Rough figures, taken from calculations and perturbed at random

formula; space group; system; method; remark; result
monoclinic ZrO₂; P2₁/c; tantalum replacing zirconium next to a zirconium-site vacancy (TaZr–VZr); approximate HSE06; v_Zr can rearrange into a lower defect; binding energy Eb for (Ta_Zr–V_Zr)³⁻ formed from Ta_Zr⁺ + V_Zr⁴⁻ (positive = bound) 1.28 eV
monoclinic HfO₂; P2₁/c; tin replacing hafnium next to a hafnium-site vacancy (SnHf–VHf); approximate HSE06; "the host may rearrange around Sn_Hf–v_Hf(0); Sn_Hf–v_Hf can rearrange into a lower defect; the host may rearrange around v_Hf(0)"; binding energy Eb for (Sn_Hf–V_Hf)⁰ formed from Sn_Hf⁰ + V_Hf⁰ (positive = bound) -0.65 eV